Estimates, from a fitted model

The reference value for the ML-estimated Debye temperature of EuIr₂As₂ is 187 K.

Similarly, the ML-estimated melting point of NaPCO is 553 K.